Estimates, from a fitted model

For each compound: ML-estimated highest phonon frequency [cm-1]; ML-estimated modulus of compression [GPa]; ML-estimated volume per atom [Å³]; ML-estimated total thermal conductivity [W/(m K)]; ML-estimated θ_D [kelvins]
Sr2As1.85P0.15O7: 980 75 14.6 1.84 384
Hf0.18Zr0.82SiO4: 1017 230 10.9 9.8 687
Mg3Mo2O9: 976 62 13.7 2.98 424
Pt8O: 296 275 14.3 35.1 239
EuAl2P2: 426 66 22 6.6 369
LuRh3C (space group Pm-3m): 518 216 13.8 4.10 341
GaAlWO6: 909 217 10.1 6.7 616
ZnPbN2 (space group Pna2_1): 616 124 14.6 16.5 351
Ca0.15Ba0.85Si2: 492 38.7 27 4.14 312
GdSc3(BO3)4: 1320 162 10.7 6.2 593
AlAs0.96N0.04: 439 77 22 23.6 392
YbRu0.6Co1.4Ge2: 307 120 16.1 18.7 286
Ti0.92V0.08O2: 838 203 10.7 4.71 689
Cs5Sr3TeBr15: 194 13.2 39 0.366 127
Sb0.2Se0.8: 257 19.3 28 0.97 160
Ag3BiS3: 306 32.2 22 0.284 134
LuIn6: 156 53 25 37.1 159
In2NiSe4: 265 36.0 25 2.41 184
NdGa3Sm4O12: 694 161 13.2 2.81 447
MgNi3Ag2O5: 631 143 11.0 3.49 344
Mg3CaNb2O9: 822 148 11.2 2.74 589
BaGa2O4: 808 82 15.5 3.67 356
SrV2Pd2O8: 900 61 13.8 3.20 320
ErTbAs2: 198 85 24 5.7 297
LiCuF3: 619 56 10.2 2.55 419
Ce2SnB2: 538 89 19.7 9.4 316
La0.31Sr0.69MnO3: 675 163 11.5 3.17 528
Cd2Si0.98Ge0.02: 233 63 22 4.50 265
Sr3Mo5O16: 865 78 13.9 4.00 369
KC2: 2134 24.2 22 10.0 236
CsNaMoP2O9: 1241 34.8 15.5 1.75 324
Ag2NaIn0.99La0.01F6: 516 52 14.2 1.03 248